compound, symmetry, system, method, median phonon lifetime (heat-carrying modes) [ps]
ZnNiPuO4, Imma, at 300 K, ML-r2SCAN+U, 33.7
tetragonal SrPbSe₂, "P4/mmm, no. 123", at 300 K, ML-DFT-r2SCAN, 5.1
monoclinic Ag₂HgSiSe₃Te, "Cm, no. 8", at 300 K, ML-DFT-r2SCAN, 3.44
orthorhombic TiO(OH), "Pnma, no. 62", at 300 K, ML-r2SCAN+U, 7.3
monoclinic CuZn(OH)₃F, "P2₁/m, no. 11", at 300 K, ML-r2SCAN+rVV10, 8.2
monoclinic KTbGeS₄, "P2₁, no. 4", at 300 K, ML-r2SCAN+rVV10, 8.5
monoclinic Cd₂Zn₂SSe₃, "C2, no. 5", at 300 K, ML-r2SCAN+rVV10, 63
tetragonal Ag₄HfS₄, "I4̄2m, no. 121", at 300 K, ML-r2SCAN+rVV10, 5.3
orthorhombic ZnTlAlO₄, "Imma, no. 74", at 300 K, ML-DFT-r2SCAN, 25.6
rhombohedral Ba₃Ni₃SnO₈, "R3̄m, no. 166", at 300 K, ML-r2SCAN+U, 5.9
orthorhombic Sr₂Mn₃B₂Mo₂O₁₂, "Imma, no. 74", at 300 K, ML-r2SCAN+U, 5.6
CsTmMgSe3, C2, at 300 K, ML-r2SCAN+rVV10, 9.5
triclinic CuCo₂(VO₄)₂, "P1̄, no. 2", at 300 K, ML-r2SCAN+U, 10.0
CuHf15O32, P1, at 300 K, ML-r2SCAN+U, 12.8
monoclinic Ag₅AlS₄, "P2₁, no. 4", at 300 K, ML-r2SCAN+rVV10, 2.64
monoclinic AlB₃O₆, "P2₁/c, no. 14", at 300 K, ML-DFT-r2SCAN, 8.2
AlTlBiP2O9, P-1, at 300 K, ML-DFT-r2SCAN, 4.5
rhombohedral K₃Ag₃P₂, "R3̄m, no. 166", at 300 K, ML-r2SCAN+rVV10, 6.6
trigonal YCrTeO₆, "P3̄1c, no. 163", at 300 K, ML-r2SCAN+U, 14.3
tetragonal RbTcO₄, "I4₁/a, no. 88", at 300 K, ML-DFT-r2SCAN, 3.35
rhombohedral Cd₇Te₆S, "R3m, no. 160", at 300 K, ML-r2SCAN+rVV10, 63
orthorhombic ZnMnO₃, "Pnma, no. 62", at 300 K, ML-r2SCAN+U, 6.3
orthorhombic K₂HfSi₃O₉, "Pmm2, no. 25", at 300 K, ML-DFT-r2SCAN, 1.47
SrNb2In2Cu2O12, P-1, at 300 K, ML-r2SCAN+U, 6.8
ScPSe2Te2, P-1, at 300 K, ML-r2SCAN+rVV10, 13.8
monoclinic B₂YScO₆, "P2₁/c, no. 14", at 300 K, ML-DFT-r2SCAN, 7.1
CsNaYCl5, C2/c, at 300 K, ML-r2SCAN+rVV10, 3.88
Zn3Te2Se, Cc, at 300 K, ML-r2SCAN+rVV10, 87
triclinic Ga₄H₅₂RuC₁₆N₇, "P1̄, no. 2", at 300 K, ML-DFT-r2SCAN, 6.2
rhombohedral KYO₂, "R3̄m, no. 166", at 300 K, ML-DFT-r2SCAN, 6.0
monoclinic InMoO₄, "C2/m, no. 12", at 300 K, ML-r2SCAN+U, 7.7
monoclinic InSbS₄, "C2/m, no. 12", at 300 K, ML-r2SCAN+rVV10, 18.1